| Crystal | Space group | Functional | Fermi-level density of states [per eV per atom] |
|---|---|---|---|
| Sc8Ta12Al6C7N | P4/mmm | ML-DFT (r2SCAN) | 0.499 |